Machine-learning estimates, not calculations

Crystal  System  Functional  Complex binding energy with E_F at the conduction band's bottom [eV]
polar orthorhombic HfO2  nearest-neighbor pair of a Fe atom at an interstitial site and P replacing a Hf atom  ML-estimated HSE06  1.01